Surrogate-model predictions

crystal & functional & remark & result \\
\hline
HfTe$_{3}$ (001) covered by AlB2-type YSi$_{2}$ (10$\bar{1}$0) & ML-estimated r²SCAN+rVV10 & - & work of separation per unit area 0.52 J/m² \\
SiC (111)B (F$\bar{4}$3m) covered by Cu$_{2}$O (111) & ML-estimated r²SCAN+rVV10 & - & work of separation per unit area 3.11 J/m² \\
RbLuS$_{2}$ (0001) covered by SrZnF$_{4}$ (112) & ML-estimated r²SCAN+rVV10 & - & work of separation per unit area 0.37 J/m² \\
In (101)/Ta-terminated TaN (10$\bar{1}$1) (tungsten carbide type) & ML-estimated r²SCAN+rVV10 & this method has passed no lab check, and failed one on pairs that react & interface separation energy 2.84 J/m² \\